SrPt2Au4 (I4/mmm, tetragonal) was studied in ML-r²SCAN, where its imaginary part of the dielectric function at 633 nm equals 16.4.
Within ML-r²SCAN, Ag2CoSb (I4/mmm, tetragonal) is found to have an imaginary part of the dielectric function at 633 nm of 24.4.
Within ML-r²SCAN, La2CuHf4Ag3 (P-4m2, tetragonal) is found to have an imaginary part of the dielectric function at 633 nm of 18.6.
Within ML-r²SCAN, Ca2Pd4AlSb3 (P-4m2, tetragonal) is found to have an imaginary part of the dielectric function at 633 nm of 9.5.
Hf6Sc3Te2Mo6N3 (Cm, monoclinic) was studied in ML-r²SCAN, where its imaginary part of the dielectric function at 633 nm equals 20.8.
LaPdSb (I41md, tetragonal) was studied in ML-r²SCAN, where its imaginary part of the dielectric function at 633 nm equals 16.6.
Within ML-r²SCAN, ScFeCoB2 (I-4m2, tetragonal) is found to have an imaginary part of the dielectric function at 633 nm of 21.6.
Within ML-r²SCAN, La2Ag3Ir4Ga (P-4m2, tetragonal) is found to have an imaginary part of the dielectric function at 633 nm of 23.8.
Within ML-r²SCAN, CrMnRuAl (Fm-3m, cubic) is found to have an imaginary part of the dielectric function at 633 nm of 23.4.
Within ML-r²SCAN, Ca2BaGa (Pnma, orthorhombic) is found to have an imaginary part of the dielectric function at 633 nm of 13.6.
Within ML-r²SCAN, CaLa4Y3Sb4 (P4/nmm, tetragonal) is found to have an imaginary part of the dielectric function at 633 nm of 9.7.
Sm14ZnSi (Amm2, orthorhombic) was studied in ML-r²SCAN, where its imaginary part of the dielectric function at 633 nm equals 22.2.